ML-HSE06 predicts that antisite Ge on the P sublattice (Ge_{P}) in NaGeP (space group P63mc) (remark: further charges may be stable) has a donor level (1+/0) above E_v of 0.01 eV.
ML-r2SCAN predicts that Na4K2B12O21 (space group P-1) has a modulus of elasticity in shear of 24.2 GPa.
ML-r2SCAN+rVV10 predicts that the (11-1) surface of La8Bi3Sb3 (space group C2) has a surface energy per unit area of 0.98 J m⁻².
ML-r2SCAN+rVV10 with HSE06 band edges predicts that P63/mmc Mg(10-11) on P42/mnm TiO2(101) (remark: this method failed a lab check) has a Schottky barrier Φ_n of 0.38 eV.
ML-r2SCAN predicts that Zn4Ni2Y (space group P42/mnm) has an intraband plasma frequency of 4.77 eV.
ML-r2SCAN+rVV10 on a learned potential's paths predicts that Cd vacancy migration in HfGa2CdAs4 (space group I-42m) (ion charge: 2, path: the easiest) has a migration barrier of 1.23 eV.
ML-r2SCAN+rVV10 with HSE06 band edges gives P43212 SiO2(100) on Cmcm Ta3N5(001) a valence band discontinuity ΔE_v (positive if higher in the film) of -2.21 eV.
ML-optB86b-vdW gives the Bi3Pd2Sn(20-1) surface (space group C2/m) a surface energy per unit area of 0.54 J m⁻².